Output of a DFT surrogate for possibly hypothetical materials

compound  symmetry  system  functional  remark  result
YMo(BO3)2  No. 148  -  ML-r2SCAN, quasi-harmonic to first order  -  r²SCAN orientation-averaged coefficient of linear thermal expansion at 300 K 2.9 ppm/K
monolayer MoSe2 on RuO2(110)  -  -  ML-r2SCAN+rVV10 with HSE06 band edges  this method failed a lab check  n-SBH 1.40 eV
junction between GeSn (Sn content 12.5%) and SiGe (Ge content 75%), coherently strained to (001)-oriented Al  -  -  ML-HSE06+SOC  this method failed a lab check  conduction band offset of the second layer with respect to the first layer 0.09 eV
Sr3Pt2As3  No. 63  -  ML-r2SCAN  -  ΔHf -1.14 eV atom⁻¹
glassy HfO2-Al2O3-SrO (molar ratio 79.3:11.7:8.9)  -  -  ML-r2SCAN+rVV10  a learned potential made the glass  mass per unit volume 8.00 g/cm3
Cu2AlBS4  No. 82  nitrogen replacing sulfur  ML-DD-RSH-CAM  further charges may be stable  (0/−) thermodynamic transition level above the valence band edge 1.25 eV
glassy B2O3-In2O3-HfO2 (molar ratio 41.3:24:34.7)  -  -  ML-r2SCAN  a learned potential made the glass  total dielectric constant (electronic + ionic) 10.5
junction between β-(Al0.75Ga0.25)2O3 and β-AlIn0.25Ga0.75O3, coherently strained to (001)-oriented β-Al1.5In0.25Ga0.25O3  -  -  an ML model of a dielectric-dependent hybrid+SOC  this method failed a lab check  conduction band offset of the second layer with respect to the first layer -0.81 eV
junction between Al0.125Ga0.875As0.75Sb0.25 and In0.1875Al0.5Ga0.3125As, coherently strained to (001)-oriented GaAs  -  -  ML-HSE06+SOC  this method failed a lab check  valence band offset of the first layer with respect to the second layer 0.54 eV
Sc2ZrCo4Ge4  No. 71  -  ML-r2SCAN  -  ΔHf -0.58 eV atom⁻¹
Li(110)/scheelite-type HfGeO4(112)  -  -  ML-r2SCAN+rVV10 with HSE06 band edges  -  n-SBH 1.82 eV
Mn4GeO10  No. 136  -  ML-r2SCAN+U  -  shear modulus 132 GPa
V(110) on BaO-ended BaTiO3(001) (cubic perovskite structure)  -  -  ML-r2SCAN+rVV10 with HSE06 band edges  -  n-SBH -0.06 eV
ScRu/AlP(110) metal-semiconductor junction  -  -  ML-r2SCAN  -  specific interface energy γi -0.27 J/m²
Sr3CaB8O16  No. 3  -  ML-r2SCAN  -  predicted band gap 5.73 eV
monolayer Bi2Se3 on Tl(0001)  -  -  ML-r2SCAN+rVV10  -  unrelaxed work of adhesion 0.52 J/m²